Within ML-r2SCAN, amorphous Si54Sr42Y4 oxide (remark: a learned potential made the glass) is found to have an energy of formation (E_form) of -3.16 eV atom⁻¹.

Within ML-r2SCAN, Ba₂NbPd₉ (P4/mmm, no. 123) is found to have a shear modulus of elasticity of 41.0 GPa.

NaCu₃F₆ (Cmce, no. 64) was studied in ML-r2SCAN, where its shear modulus of elasticity equals 19.6 GPa.

Within ML-r²SCAN and r²SCAN+rVV10, ordered WTe₀.₅S₁.₅ (P3m1, no. 156) is found to have a static dielectric constant of 12.3.